ML estimates for possibly hypothetical materials

Q: What does ML-r2SCAN+rVV10 with HSE06 band edges give for a Co2MnSn (100)/PbTe (100) Schottky contact (remark: this method failed a lab check)?
A: The Ec − EF at the interface is -0.2 eV.

Task: estimate the ML-r2SCAN, averaged at 300 K, over all directions result for LiTaSF4 (Imm2).
Answer: ⟨mh*⟩ 4 m_e

Q: What does ML-r2SCAN meta-GGA give for the lithium barium antimonide LiBaSb (P4/nmm)?
A: The hole eff. mass is 0.4 m_e.

Q: What does ML-r2SCAN meta-GGA give for the VCl3·6H2O (10-17) surface (R-3c)?
A: The ΔE_ads(CH3) at the r²SCAN level is 1.0 eV.

Q: What does ML-r2SCAN+rVV10 give for Cs2SiCl4 (Cmcm)?
A: The hole eff. mass is 1.0 m_e.

Task: estimate the ML-r2SCAN+rVV10 with HSE06 band edges result for AgInS2 (110) on a CuAlTe2 (110) substrate.
Answer: valence band offset (AgInS2 relative to CuAlTe2) -0.9 eV

Task: estimate the ML-r2SCAN meta-GGA result for RuCuZn6 intermetallic (C2/m).
Answer: intraband plasma frequency 4.4 eV

Task: estimate the ML-HSE06 hybrid DFT result for the rubidium nickel aluminum hydride RbNiAlH6 (Imma).
Answer: estimated energy band gap 1.6 eV